Estimates from a network trained on simulations for real and hypothetical materials (not calculations)

Calculations on a-Ga0.14Te0.18Se0.33S0.35 with ML-DFT-HSE06 (remark: a learned potential made the glass) yield a predicted energy gap excluding band tails of 1.56 eV.